A fitted model's guesses for known or invented materials.

crystal & functional & free energy of grain boundary segregation [eV] \\
\hline
tin in aluminum at 600 K & ML-r²SCAN & -0.7 \\
beryllium in tantalum at 600 K & ML-r²SCAN & -1.8 \\
scandium in iridium at 550 K & ML-r²SCAN & -0.6 \\
manganese in aluminum at 650 K & ML-r²SCAN & -0.1 \\
phosphorus in nickel at 800 K & ML-r²SCAN & -1.0 \\
nitrogen in tantalum at 450 K & ML-r²SCAN & -1.3 \\
platinum in gold at 800 K & ML-r²SCAN & -0.1 \\
manganese in nickel at 550 K & ML-r²SCAN & -0.2 \\
antimony in titanium at 550 K & ML-r²SCAN & -0.3 \\
germanium in cobalt at 800 K & ML-r²SCAN & -0.3 \\
zirconium in rhodium at 400 K & ML-r²SCAN & -0.6 \\
V in Al at 900 K & ML-r²SCAN & -0.2 \\
N in Cu at 700 K & ML-r²SCAN & -0.6 \\
rhodium in nickel at 450 K & ML-r²SCAN & -0.3 \\
Na in Au at 550 K & ML-r²SCAN & -0.2 \\
niobium in platinum at 800 K & ML-r²SCAN & 0.0 \\
zirconium in rhodium at 900 K & ML-r²SCAN & -0.5 \\
lithium in silver at 900 K & ML-r²SCAN & -0.1 \\
bromine in platinum at 600 K & ML-r²SCAN & -1.0 \\
sodium in iridium at 650 K & ML-r²SCAN & -0.9 \\
thallium in silver at 850 K & ML-r²SCAN & -0.2 \\
hydrogen in platinum at 600 K & ML-r²SCAN & -0.1 \\
bismuth in titanium at 400 K & ML-r²SCAN & -0.4 \\
Y in hcp Co at 800 K & ML-r²SCAN & -1.4 \\